Output of a DFT surrogate for materials that may not exist.

CaNi₃F₆ (calcium nickel fluoride) in No. 65 by ML-r2SCAN shifted to the HSE06 gap -> birefringence Δn at long wavelengths 0.034
C3H8CuN2O4 in P21/c by ML-r2SCAN+rVV10 shifted to the HSE06 gap -> birefringence Δn at long wavelengths 0.115
YCoMnO₅ (yttrium cobalt manganese oxide) in No. 14 by ML-r2SCAN+U shifted to the HSE06 gap -> birefringence Δn at long wavelengths 0.145
C18H17ClN2O2 in P-1 by ML-r2SCAN+rVV10 shifted to the HSE06 gap -> birefringence Δn at long wavelengths 0.45
B₁₄H₁₀BrNO₂ in No. 9 by ML-r2SCAN+rVV10 shifted to the HSE06 gap -> birefringence Δn at long wavelengths 0.106
Ca₁₂H₃₂N₂O₂₀P₄Ga₆ in No. 2 by ML-r2SCAN+rVV10 shifted to the HSE06 gap -> birefringence Δn at long wavelengths 0.0239
Ba₁₀Be₂Zn₃Ni₅O₂₅ in No. 26 by ML-r2SCAN+U shifted to the HSE06 gap -> birefringence Δn at long wavelengths 0.138
Ar₂Rb₃Ga₃Se₆ in No. 58 by ML-r2SCAN shifted to the HSE06 gap+SOC -> birefringence Δn at long wavelengths 0.078
Li₅LuI₂Cl₆ in No. 51 by ML-r2SCAN+U shifted to the HSE06 gap -> birefringence Δn at long wavelengths 0.047
KLiRe₂O₈ (potassium lithium rhenium oxide) in No. 12 by ML-r2SCAN+rVV10 shifted to the HSE06 gap -> birefringence Δn at long wavelengths 0.0205
BaYS₂F in No. 123 by ML-r2SCAN+rVV10 shifted to the HSE06 gap -> birefringence Δn at long wavelengths 0.205
Ca₃TaVMoO₉ in No. 2 by ML-r2SCAN+U shifted to the HSE06 gap -> birefringence Δn at long wavelengths 0.147
CaAlGeO₄F in No. 15 by ML-r2SCAN shifted to the HSE06 gap -> birefringence Δn at long wavelengths 0.031
Sr₆Mn₃Ga₃B₂S₂₁ in No. 2 by ML-r2SCAN shifted to the HSE06 gap -> birefringence Δn at long wavelengths 0.28
Ca₉Sn₄Ge₃Ru₂O₂₇ in No. 2 by ML-r2SCAN shifted to the HSE06 gap -> birefringence Δn at long wavelengths 0.109
H11C25BrN9F9 in P-3m1 by ML-r2SCAN+rVV10 shifted to the HSE06 gap -> birefringence Δn at long wavelengths 0.270
CuV₂Te₂O₁₀ in No. 2 by ML-r2SCAN shifted to the HSE06 gap -> birefringence Δn at long wavelengths 0.203
CsSbBrF3 in P-1 by ML-r2SCAN shifted to the HSE06 gap -> birefringence Δn at long wavelengths 0.133
Sr₂LuSbO₆ in No. 14 by ML-r2SCAN shifted to the HSE06 gap -> birefringence Δn at long wavelengths 0.0071
O₁₇H₁₆N₄ in No. 7 by ML-r2SCAN+rVV10 shifted to the HSE06 gap -> birefringence Δn at long wavelengths 0.112
CuHgAs2O7 in P4/mbm by ML-r2SCAN shifted to the HSE06 gap -> birefringence Δn at long wavelengths 0.071
H12C10BrClO2 in P21/c by ML-r2SCAN+rVV10 shifted to the HSE06 gap -> birefringence Δn at long wavelengths 0.210
CuRhS₂ (copper rhodium sulfide) in No. 166 by ML-r2SCAN+rVV10 shifted to the HSE06 gap -> birefringence Δn at long wavelengths 0.076
Sr₃Th₃FeAsN₆ in No. 6 by ML-r2SCAN shifted to the HSE06 gap -> birefringence Δn at long wavelengths 0.30
Li₃PtHS₂O₆Cl₂ in No. 36 by ML-r2SCAN shifted to the HSE06 gap -> birefringence Δn at long wavelengths 0.127
CsTl₂BrF₂ in No. 11 by ML-r2SCAN+rVV10 shifted to the HSE06 gap -> birefringence Δn at long wavelengths 0.080
Ag3AsF8 in I4/mmm by ML-r2SCAN shifted to the HSE06 gap -> birefringence Δn at long wavelengths 0.0141
Sr2Nb2O7 in C2/m by ML-r2SCAN shifted to the HSE06 gap -> birefringence Δn at long wavelengths 0.050
C6H6NO6As in Cmc21 by ML-r2SCAN+rVV10 shifted to the HSE06 gap -> birefringence Δn at long wavelengths 0.233
MnPICl₃ in No. 1 by ML-r2SCAN+U+rVV10 shifted to the HSE06 gap -> birefringence Δn at long wavelengths 0.166
RbScVCl₆ (rubidium scandium vanadium chloride) in No. 163 by ML-r2SCAN+U+rVV10 shifted to the HSE06 gap -> birefringence Δn at long wavelengths 0.033
Mg3IrH5 in C2 by ML-r2SCAN shifted to the HSE06 gap -> birefringence Δn at long wavelengths 0.36